Estimates for ideal, clean interfaces

estimated r2SCAN+rVV10 predicts that LuMg(100) [Pm-3m] grown on Nb3Au(111) [Pm-3n] has an interface separation energy of 3.3 J m-2.
estimated r2SCAN+rVV10 predicts that Ag2ZnSnS4(001) [I-42m] grown on Sr2Sn(001) [Pnma] has an interface separation energy of 1.4 J m-2.
estimated r2SCAN+rVV10 predicts that YPd3(110) [Pm-3m] grown on Ti2AlC(0001) [P63/mmc] has an interface separation energy of 4.3 J m-2.
estimated r2SCAN+rVV10 predicts that P63/mmc ZrNi3(0001) on Fd-3m C(111) (remark: this method failed a lab check: work of separation) has an interface separation energy of 5 J m-2.
estimated r2SCAN+rVV10 predicts that TaN(10-11) [P-6m2] grown on Li3As(0001) [P63/mmc] (remark: this method failed a lab check: work of separation) has an interface separation energy of 2 J m-2.
estimated r2SCAN+rVV10 gives Y4C5(100) [Pbam] grown on TiRu(100) [Pm-3m] an interface separation energy of 2.6 J m-2.
estimated r2SCAN+rVV10 predicts that P6/mmm AlB2(10-12) on F-43m CdSe(110) (remark: this method failed a lab check: work of separation) has an interface separation energy of 1.1 J m-2.
estimated r2SCAN+rVV10 gives NiSb2(010) [Pnnm] grown on GeSe(001) [Pnma] (remark: this method failed a lab check: work of separation) an interface separation energy of 0.5 J m-2.
estimated r2SCAN+rVV10 predicts that P63/mmc Nd(0001) on Fm-3m InTe(110) has an interface separation energy of 1.9 J m-2.
estimated r2SCAN+rVV10 gives NbSe2(0001) [P63/mmc] grown on V(110) [Im-3m] an interface separation energy of 2.9 J m-2.
estimated r2SCAN+rVV10 predicts that P-3m1 TiSe2(0001) on P-3m1 HfS2(0001) (remark: this method failed a lab check: work of separation) has an interface separation energy of 0.3 J m-2.
estimated r2SCAN+rVV10 predicts that TiGe2(001) [Fddd] grown on MnTe(10-12) [P63/mmc] (remark: this method failed a lab check: work of separation) has an interface separation energy of 1.2 J m-2.
estimated r2SCAN+rVV10 gives Ce(111) bonded to RuB2(110) (ruthenium diboride type) (remark: this method has passed no lab check, and failed one on pairs that react) a work of interfacial separation per unit area of 3.8 J m-2.
estimated r2SCAN+rVV10 predicts that C(100) [Fd-3m] grown on Ca3Ti2O7(100) [Cmc21] has an interface separation energy of 2 J m-2.
estimated r2SCAN+rVV10 predicts that AuSn4(110) [Ccce] grown on Nb(100) [Im-3m] has an interface separation energy of 3.3 J m-2.
estimated r2SCAN+rVV10 predicts that Sb2Te(0001) [P-3m1] grown on TaGe2(0001) [P6222] has an interface separation energy of 1.1 J m-2.